Machine-learning estimates, not calculations

* BeO (P63mc), La migration by the vacancy mechanism, wurtzite, on Be's site, paired with a vacancy of Be, charge -1: ML-HSE06 activation energy for migration 2.61 eV
* c-BN, Ti substituting for B beside Ca on the B site: ML-predicted HSE06 (remark: shallow levels aren't counted) +1/0 ionization level above the VBM 0.69 eV
* α-quartz SiO2, extra Cu atom between lattice sites adjacent to P on the Si sublattice: estimated HSE06 charge-neutral pair binding energy 3.88 eV
* 2H-MoS2 (P63/mmc), Nb on Mo's site next to Si on S's site: surrogate HSE06 (remark: shallow levels aren't counted) energy of the 0/-1 transition above the valence band top 0.33 eV
* Si-I, silver substituting for silicon next to boron on the silicon site: ML-estimated HSE06 (remark: shallow levels aren't counted) transition level for +1/0 relative to the VBM 0.08 eV
* monoclinic HfO2 (P21/c), cadmium in place of one hafnium atom paired with a vacant hafnium site: estimated HSE06 E_B (neutral) 1.14 eV
* germanium, Ga_Ge substitutional defect paired with the Ag-on-Ge substitution at nearest-neighbour distance: surrogate HSE06 (remark: shallow levels aren't counted) distance of the 0/-1 level below the conduction band 0.58 eV
* 4H-SiC (P63mc), P on C's site next to Te on C's site: surrogate HSE06 binding energy of the complex formed via P_C(+1) + Te_C(0) → P_C–Te_C(+1) -0.13 eV
* SiGe, ordered as zinc blende (the real alloy is random), O occupying one Si site next to P on the Ge sublattice: ML-estimated HSE06 energy gain upon O_Si(-2) + P_Ge(+1) → O_Si–P_Ge(-1) 1.61 eV
* GaP (F-43m), As migration by the vacancy mechanism, zinc-blende, on Ga's site, paired with a vacancy of Ga, charge -1: surrogate r2SCAN migration barrier 2.51 eV
* zinc-blende CdTe (F-43m), In substituting for Cd next to S substituting for Te: ML-predicted HSE06 binding energy in the neutral charge state 0.08 eV
* β-Ga2O3, single Se atom replacing O directly beside one Mn atom in place of a host Ga atom: ML-estimated HSE06 (remark: shallow levels aren't counted) (+1/0) level measured from the valence band maximum 1.73 eV